Rh$_{3}$Ni$_{3}$ZnTi$_{5}$ (Cm, #8) by ML-DFT-r2SCAN -> Drude plasma energy ħΩ_p 2.42 eV
Be(0001)–Sn-terminated CaSnO$_{3}$(010) interface by ML-r2SCAN+rVV10 (remark: this method failed a lab check) -> work of separation 2.22 J m⁻²
AuDyBaSe$_{3}$ (Cmcm, #63) by ML-r2SCAN+rVV10 (remark: without LO-TO splitting) -> highest-frequency Γ mode without LO–TO splitting 180 1/cm
AlAgBa$_{3}$O$_{6}$ (R-3c, #167), (01-12) surface plane, from the bulk band edges by ML-DFT-r2SCAN -> VBM depth below vacuum 3.35 eV